A fitted model's guesses for known or invented materials (not simulated directly).

Compound  Functional  Remark  per-atom formation energy [eV atom⁻¹]
Fe66Ni18Nb16 glass (at.%)  ML-r2SCAN  a learned potential made the glass  0.10